Within ML-DFT-HSE06, KAlP$_4$O$_{12}$ in P6$_3$/mmc is found to have a birefringence magnitude of 0.008.

La$_2$Mn$_3$Pt$_2$ in C2/m was studied in ML-DFT-r2SCAN, where its heat of formation with spin-orbit effects included equals -0.61 eV/atom.

Within ML-DFT-r2SCAN, AgPt$_3$ in Pm$\bar{3}$m (remark: probably metallic, and in good metals electrons carry most of the heat) is found to have a lower limit of lattice thermal conductivity of 0.701 W/(m·K).

LaMgNiGe$_2$ in P4/nmm was studied in ML-DFT-r2SCAN, where its maximum plasma frequency equals 4.30 eV.

Tl$_3$BeMn$_6$Cl$_{15}$ in P321 was studied in ML-DFT-HSE06, where its predicted E$_g$ (direct) equals 4.75 eV.

Within ML-r2SCAN+rVV10 shifted to the HSE06 gap, B$_3$AsSe$_2$ in P3m1 is found to have a photon energy at which the direct absorption coefficient reaches 10 μm⁻¹ of 3.93 eV.

S$_3$H$_{12}$F$_3$Al in Pnma was studied in ML-r2SCAN+rVV10, where its energy difference between the first and second conduction bands equals 0.12 eV.

Within ML-r2SCAN+U and HSE06, CdNiGe$_2$O$_6$ in C2/c is found to have an ε$_0$ − ε$_∞$ of 5.4.

Within ML-DFT-r2SCAN, Y$_4$GaN$_2$S in P$\bar{6}$m2 is found to have a color coordinate L* of 65.9.

Zr$_8$Cu$_3$Ni$_9$Ge$_4$ in R3m was studied in ML-DFT-r2SCAN, where its K/μ equals 2.12.

diamond(001) covered by NbRh$_3$ was studied in ML-r2SCAN with HSE06 band edges (remark: this method failed a lab check), where its p-type barrier height equals 1.06 eV.

Within ML-r2SCAN+rVV10, RbCuCdS$_2$ in P3$_1$21 is found to have a predicted E$_g$ (direct) of 1.66 eV.

Na$_2$LiCs$_3$Cu$_2$In$_2$S$_{10}$ in C2 was studied in ML-DFT-r2SCAN, where its magnetic moment equals 0.000 μB per atom.

Within ML-DFT-r2SCAN, V$_4$GaSiC$_2$ in P$\bar{6}$m2 is found to have an elastic constant C$_{13}$ of 144 GPa.

Within ML-DFT-r2SCAN, Gd5Sn4 in Pnma is found to have a magnetic moment of 2.340 μB per atom.

Within ML-DFT-r2SCAN, Cs$_2$K$_3$Li$_5$W$_5$O$_{20}$ in P2$_1$/m is found to have an electron polaron effective mass of 11.6 m_0.

Within ML-r2SCAN+rVV10, the YAlO$_3$(100)–In(101) interface is found to have a vertical distance across the interface of 2.36 angstrom.

Within ML-DFT-r2SCAN, NaAgGe in Imm2 is found to have an absorptive part ε$_2$ of the interband dielectric function averaged from 800 to 2500 nm of 12.7.

Zr$_5$Ru in C2/m was studied in ML-DFT-r2SCAN, where its imaginary dielectric function ε$_2$ (interband only) at 5 eV equals 10.1.

Within ML-DFT-r2SCAN, Ce$_3$CuGa$_3$Ge$_2$ in P$\bar{6}$2m is found to have a R(650 nm) of 55.3 %.

Within ML-r2SCAN+rVV10, Rb$_2$As in R$\bar{3}$m is found to have a crystal density of 3.44 g/cc.

Sr$_7$CaCe$_{16}$S$_{32}$ in Pnma (calculated at 300 K) was studied in ML-r2SCAN+U, where its phonon frequency below which 50% of the heat is carried equals 35.8 cm^-1.

Within ML-DFT-r2SCAN, Y2O2S in P-3m1 is found to have a speed of sound (longitudinal) of 6.76 km s⁻¹.

Ti$_6$Mg$_2$N in I4/mmm was studied in ML-DFT-r2SCAN, where its T$_{vis}$ of a 10 nm film equals 24.4 %.

YScO3 in Pnma was studied in ML-DFT-r2SCAN, where its Fröhlich coupling constant α for electrons equals 4.6.

K2Cu2ScTe4 in C2/m was studied in ML-r2SCAN+rVV10, where its heat of formation with spin-orbit effects included equals -0.93 eV/atom.

Within ML-DFT-r2SCAN, Zr$_9$Zn$_6$Ag$_{10}$Pd$_6$Au$_3$ in P4bm is found to have a color coordinate L* of 78.1.

Within ML-DFT-r2SCAN, RbSb(SO4)2 in R32 is found to have an elastic constant C$_{13}$ of 15 GPa.

Within ML-r2SCAN with HSE06 band edges, aluminum replacing silicon in Mg$_3$Cu$_6$Si$_3$Se$_8$S$_4$ in I$\bar{4}$2m (defect formation energy minimized over growth conditions) (remark: further charges may be stable) is found to have an E$_f$(q = 0, E$_F$ = E$_{VBM}$) of 1.00 eV.

Within ML-DFT-r2SCAN, SrCa3Ge2 in Pmc21 is found to have a piezoelectric stress coefficient e$_{33}$ maximized over crystal orientation of 0.33 C m⁻².

Within ML-r2SCAN+rVV10 and r2SCAN, K$_3$Ga$_3$Sb$_2$Te$_6$S$_3$ in Cc is found to have a highest polar LO phonon frequency of 364 cm^-1.

Within ML-DFT-r2SCAN, K3Au5Zn in Imma is found to have a crystal binding energy relative to isolated atoms of 2.69 eV/atom.